Estimates from a network trained on simulations for known or invented materials (not first-principles results):

two-layer MnI2
functional: ML-r2SCAN+rVV10
remark: this method failed a lab check
work of separation: 0.198 J/m²

orthorhombic AlSr3O5 (011) [#62]
functional: ML-DFT (r2SCAN)
ionization energy: 4.18 eV

amorphous Sb33Ge2Te55Se10
functional: ML-r2SCAN+D3
remark: a learned potential made the glass
formation energy: -0.02 eV/atom

monoclinic Sn2NiGa4ZnN8 [#14]
functional: ML-DFT (r2SCAN)
mean lattice thermal conductivity with one isotope of each element at 300 K by the Boltzmann equation in r2SCAN: 42 W/(m K)

Pb3Fe on amorphous Al2O3
functional: ML-DFT (r2SCAN)
remark: a learned potential made the glass; this method failed a lab check
effective work function: 4.16 eV

amorphous Ga0.74B0.26O0.83N0.447
functional: ML-r2SCAN+rVV10
remark: a learned potential made the glass
Young's modulus: 115 GPa

orthorhombic Pd2MgSb2 [#59]
functional: ML-DFT (r2SCAN)
bulk modulus: 94 GPa

cubic CaBr2 (111) [#225]
functional: ML-DFT (r2SCAN)
ionization energy: 7.30 eV